Machine-learning estimates, not calculations

wurtzite GaN, complex of carbon at the nitrogen position and lutetium at the gallium position by ML-HSE06 hybrid DFT (remark: shallow levels aren't counted) => (5+/3+) transition level above the valence band 0.01 eV
monoclinic gallium oxide (Ga2O3) (C2/m, no. 12), molybdenum diffusing interstitially, β-phase, q=+1 by ML-estimated HSE06 hybrid DFT => migration barrier 0.83 eV
Si-I, complex of substitutional palladium and substitutional tellurium by ML-estimated HSE06 hybrid DFT (remark: shallow levels aren't counted) => (+/0) donor level below the conduction band 0.45 eV
bixbyite O3Sc2, complex of niobium at the scandium position and tin at the scandium position by ML-estimated HSE06 hybrid DFT => pairing energy for neutral pair from neutral constituents (energy cost of separating the pair) 1.02 eV
cubic CdTe, complex of iodine at the tellurium position and interstitial cobalt by ML-HSE06 hybrid DFT => pairing energy for Fermi energy at mid-gap (energy cost of separating the pair) -0.25 eV
diamond-cubic Ge, complex of substitutional silicon and interstitial copper by surrogate HSE06 hybrid DFT => pairing energy for neutral pair from neutral constituents (energy cost of separating the pair) 0.04 eV
4H-CSi (P6_3mc, no. 186), complex of chlorine at the carbon position and scandium at the silicon position by ML-HSE06 hybrid DFT (remark: shallow levels aren't counted) => (+/0) donor level above the valence band 2.6 eV
cubic SeZn, complex of arsenic at the zinc position and hafnium at the zinc position by estimated HSE06 hybrid DFT => pairing energy for Fermi energy at mid-gap (energy cost of separating the pair) 0.11 eV
bixbyite O3Y2, complex of fluorine at the oxygen position and sodium at the yttrium position by ML-estimated HSE06 hybrid DFT => pairing energy for (F_O–Na_Y)^{0} formed from F_O^{+} + Na_Y^{-} (energy cost of separating the pair) 0.74 eV
zinc-blende AsGa (F-43m, no. 216), complex of carbon at the arsenic position and iron at the gallium position by surrogate HSE06 hybrid DFT => pairing energy for Fermi energy at the valence band edge (energy cost of separating the pair) 0.05 eV
argutite (GeO2), complex of interstitial carbon and interstitial copper by ML-HSE06 hybrid DFT => pairing energy for (C_i–Cu_i)^{5+} formed from C_i^{3+} + Cu_i^{2+} (energy cost of separating the pair) -1.05 eV
tetragonal ordered In0.5Ga0.5As (P-4m2, no. 115), aluminum diffusing interstitially, ordered zinc-blende, q=+1 by surrogate HSE06 hybrid DFT => migration barrier 0.93 eV